## Im-3m Fe(110) on P-4m2 AlGaAs2(001) [zincblende (100)]
ML-r2SCAN+rVV10 with HSE06 band edges results
remark: this method failed a lab check
electron barrier height: 1.02 eV

## HfTiGaRh4O (space group I4/mmm)
ML-r2SCAN results
plasma frequency: 3.27 eV

## LaMnCoC2 (space group Fmm2), (111) surface
ML-LDA results
surface energy: 1.84 J/m²

## GaAs (100) with an YB₁₂ overlayer
ML-r2SCAN with HSE06 band edges results
remark: this method failed a lab check
electron barrier height: 0.45 eV

## amorphous Ge₅Se₈₄Si₁₁
an ML model of a learned potential results
mass density ρ_m: 3.72 g/cm^3

## Fe1 In2 Sb2 (space group R-3m), (10-11) facet
ML-r2SCAN+rVV10 results
work function: 4.40 eV

## amorphous Si48Al33Zr13Co6 oxynitride with 48% N
ML-r2SCAN with HSE06's shift results
remark: a learned potential made the glass; this method failed a lab check
estimated Tauc bandgap E_g: 3.80 eV

## Ba2 Cu1 Ga1 S4 (space group P2₁/m)
ML-r2SCAN and r2SCAN+rVV10 results
static ε_r: 14.5